A fitted model's guesses for known or invented materials (not calculations).

With ML-r2SCAN meta-GGA, we obtain for amorphous Si74Al13Ta13 oxide (remark: a learned potential made the glass) an estimated bandgap energy with band tails included of 4.0 eV. With ML-r2SCAN+D3, we obtain for amorphous Se-Ga (18 at.% Ga, balance Se) (remark: a learned potential made the glass) an estimated bandgap without tail states of 1.3 eV. Calculations on amorphous Si55La33Y12 oxide with ML-HSE06 hybrid DFT (remark: a learned potential made the glass) yield an estimated bandgap energy with band tails included of 5.8 eV. Calculations on amorphous scandium silicon titanium aluminum oxide (Sc0.54Si0.19Ti0.16Al0.11O1.675) with ML-r2SCAN meta-GGA (remark: a learned potential made the glass) yield an estimated bandgap energy with band tails included of 3.4 eV. With ML-HSE06 hybrid DFT, we obtain for amorphous silicon strontium aluminum titanium oxide (Si0.59Sr0.26Al0.09Ti0.06O1.695) (remark: a learned potential made the glass) an estimated bandgap energy with band tails included of 4.8 eV. Calculations on amorphous Ge30Y8.9O36.7N24.4 with ML-r2SCAN meta-GGA (remark: a learned potential made the glass) yield an estimated bandgap energy with band tails included of 2.8 eV. Calculations on amorphous Se-Ga (27 at.% Ga, balance Se) with ML-HSE06 hybrid DFT (remark: a learned potential made the glass) yield an estimated bandgap without tail states of 1.9 eV. With ML-HSE06 hybrid DFT, we obtain for amorphous Se-Te-As-Si (23 at.% Te, 18 at.% As and 11 at.% Si, balance Se) (remark: a learned potential made the glass) an estimated bandgap without tail states of 2.0 eV.